Surrogate-model predictions

{"formula": "ZrH₂ (101) grown on YSi (010)", "xc": "surrogate r2SCAN+rVV10", "work per unit area to separate the interface into two free surfaces [J/m2]": 1.6}
{"formula": "F-43m CdS(110) on Fm-3m Rb2O(111)", "xc": "surrogate r2SCAN+rVV10", "work per unit area to separate the interface into two free surfaces [J/m2]": 0.4}
{"formula": "ZrGeO₄ (001) grown on SrTe (100)", "xc": "surrogate r2SCAN+rVV10", "work per unit area to separate the interface into two free surfaces [J/m2]": 0.7}
{"formula": "NbIr₃ (111) grown on WN (0001)", "xc": "surrogate r2SCAN+rVV10", "work per unit area to separate the interface into two free surfaces [J/m2]": 7.3}
{"formula": "HfSi (210) grown on RbI (100)", "xc": "surrogate r2SCAN+rVV10", "remark": "this method failed a lab check: work of separation", "work per unit area to separate the interface into two free surfaces [J/m2]": 0.5}
{"formula": "CuInTe₂ (110) grown on KYS₂ (101̄4)", "xc": "surrogate r2SCAN+rVV10", "work per unit area to separate the interface into two free surfaces [J/m2]": 0.4}
{"formula": "RuO₂ (110) grown on Ru (101̄1)", "xc": "surrogate r2SCAN+rVV10", "work per unit area to separate the interface into two free surfaces [J/m2]": 3}
{"formula": "TiSe₂ (0001) grown on CrO₂ (101)", "xc": "surrogate r2SCAN+rVV10", "work per unit area to separate the interface into two free surfaces [J/m2]": 0.6}
{"formula": "P6/mmm SrAg5(10-10) on P42/mnm SnO2(101)", "xc": "surrogate r2SCAN+rVV10", "remark": "this method failed a lab check: work of separation", "work per unit area to separate the interface into two free surfaces [J/m2]": 2.4}
{"formula": "HoTl (100) grown on PtGe (011)", "xc": "surrogate r2SCAN+rVV10", "work per unit area to separate the interface into two free surfaces [J/m2]": 3.2}
{"formula": "TaO₂ (100) grown on TiSi₂ (010) (Cmcm)", "xc": "surrogate r2SCAN+rVV10", "work per unit area to separate the interface into two free surfaces [J/m2]": 1.7}
{"formula": "CoSn (101̄0) grown on Lu (101̄0)", "xc": "surrogate r2SCAN+rVV10", "work per unit area to separate the interface into two free surfaces [J/m2]": 3.4}
{"formula": "Fd-3m YPt2(110) on Cmc21 Cs2Se3(010)", "xc": "surrogate r2SCAN+rVV10", "remark": "this method failed a lab check: work of separation", "work per unit area to separate the interface into two free surfaces [J/m2]": 1}
{"formula": "Fm-3m NaBr(110) on F-43m AlSb(110)", "xc": "surrogate r2SCAN+rVV10", "work per unit area to separate the interface into two free surfaces [J/m2]": 0.6}
{"formula": "NdB₆ (111) grown on NdMg₂ (111)", "xc": "surrogate r2SCAN+rVV10", "work per unit area to separate the interface into two free surfaces [J/m2]": 2.2}
{"formula": "LaZn (110) grown on GaS (0001)", "xc": "surrogate r2SCAN+rVV10", "remark": "this method failed a lab check: work of separation", "work per unit area to separate the interface into two free surfaces [J/m2]": 0.8}
{"formula": "Fddd TiGe2(001) on I-4 Ni3P(110)", "xc": "surrogate r2SCAN+rVV10", "work per unit area to separate the interface into two free surfaces [J/m2]": 2.7}
{"formula": "HfIr₃ (110) grown on SrAg₅ (101̄0)", "xc": "surrogate r2SCAN+rVV10", "work per unit area to separate the interface into two free surfaces [J/m2]": 2.9}
{"formula": "CoSi₂ (110) grown on Mg₂NF (001)", "xc": "surrogate r2SCAN+rVV10", "remark": "this method failed a lab check: work of separation", "work per unit area to separate the interface into two free surfaces [J/m2]": 1.2}
{"formula": "Os (0001) grown on Ni₃Ge (110)", "xc": "surrogate r2SCAN+rVV10", "work per unit area to separate the interface into two free surfaces [J/m2]": 4.9}
{"formula": "CaGa₂As₂ (112̄0) grown on cubic CdS (110)", "xc": "surrogate r2SCAN+rVV10", "work per unit area to separate the interface into two free surfaces [J/m2]": 0.8}
{"formula": "Pm-3m HfRu(100) on P63/mmc Mg(10-10)", "xc": "surrogate r2SCAN+rVV10", "work per unit area to separate the interface into two free surfaces [J/m2]": 3.7}
{"formula": "V (110) grown on Rb₂PtCl₆ (110)", "xc": "surrogate r2SCAN+rVV10", "remark": "this method failed a lab check: work of separation", "work per unit area to separate the interface into two free surfaces [J/m2]": 2.1}
{"formula": "ZrGe (110) grown on Nb₃Sn (100)", "xc": "surrogate r2SCAN+rVV10", "work per unit area to separate the interface into two free surfaces [J/m2]": 3.5}